# Properties predicted by machine learning (not first-principles results)

ML-DFT (r2SCAN) gives amorphous As90Al10 oxide (remark: a learned potential made the glass) an estimated gap with tail states of 3.3 eV.
ML-r²SCAN+U gives ZnMnP2O7 (C2) (at 300 K) an isotopically pure lattice thermal conductivity of 1.8 W/(m K).
ML-DFT (r2SCAN) predicts that Sc4BN2 (No. 57) has a phonon-limited resistivity at 300 K of 66 μΩ cm.
ML-HSE06 + spin-orbit coupling gives InP/In0.5625Al0.0625Ga0.375P on ZnSe(001) (remark: this method failed a lab check) a hole barrier from the first layer into the second of 0.2 eV.
ML-r²SCAN+rVV10 with HSE06 band edges predicts that bct In (101)/cubic CdS (111)A (remark: this method failed a lab check) has an electron barrier of 0.4 eV.
ML-DFT (r2SCAN) predicts that Ca3LaGe15As5 (Immm) has a phonon-limited resistivity at 300 K of 69 μΩ cm.
an ML model of a learned potential predicts that amorphous silicon magnesium lanthanum oxynitride (Si0.37Mg0.32La0.31O0.946N0.386) has a density of 4.3 g/cm³.
ML-DFT (r2SCAN) gives a dilute As solute in rhodium metal (Rh) (No. 225) a heat of solution from its element of -0.2 eV.
ML-DFT (r2SCAN) gives Hg2HVO4 (No. 151) a mean electron effective mass of 1.3 m_e.
ML-r²SCAN+rVV10 predicts that a (10-11) slab of SnZnTeO6 (No. 163) has a surface energy of 1.3 J/m2.
ML-HSE06 + spin-orbit coupling gives Ge/Al0.9375Ga0.0625P0.625Sb0.375 on InP(001) (remark: this method failed a lab check) an electron barrier from the first layer into the second of 0.2 eV.
ML-r²SCAN+rVV10 gives amorphous As27Ge11Si18Te44 (remark: a learned potential made the glass) a formation energy of 0.1 eV/atom.
ML-r²SCAN with HSE06 band edges predicts that Cr on Si(111) (remark: this method failed a lab check) has an electron barrier of 0.5 eV.
ML-hybrid DFT (HSE06) predicts that Cr2InTlO8 (No. 164) has an estimated band gap of 3.9 eV.
ML-r²SCAN+rVV10 with HSE06 band edges predicts that orthorhombic CrB (010)/cubic BaZrO3 (100) (remark: this method failed a lab check) has an electron barrier of 1.5 eV.
ML-r²SCAN+rVV10 with HSE06 band edges predicts that Pm-3m NdHg(110) on Pa-3 SrN2O6(111) (remark: this method failed a lab check; 4f levels left out) has an electron barrier of 0.7 eV.